Estimated by a model fitted to DFT

At the ML-HSE06 level, the N-Sn pair (Nᵢ–Sn_Hf) in monoclinic hafnium(IV) oxide [P2₁/c] shows an Eb (neutral pair from neutral constituents, positive if bound) of 0.17 eV. At the ML-estimated HSE06 level, the S-F pair (SC–FC) in 4H-carborundum [P6₃mc] shows an Eb (F_C× + S_C× ⇌ (F_C–S_C)×, positive if bound) of 1.71 eV.